crystal, theory, remark, unrelaxed work of separation [J/m2]
Mg3Ti/HfO2, ML-r2SCAN, a learned potential made the glass, 2.04
crystalline Hf3MoC4/ZrO2, ML-r2SCAN, a learned potential made the glass, 2.22